## P-3m1 MgCl2(0001) on Pmc21 ScAlN2(010) [wurtzite (10-10)]
ML-r2SCAN+rVV10 with HSE06 band edges results
valence band offset ΔEv (positive if lower in ScAlN2): -4.77 eV

## a-Bi-Y-Ba-O (cation ratio Bi:Y:Ba = 50:42:8)
ML-r2SCAN meta-GGA results
remark: a learned potential made the glass
static dielectric constant ε0: 19.7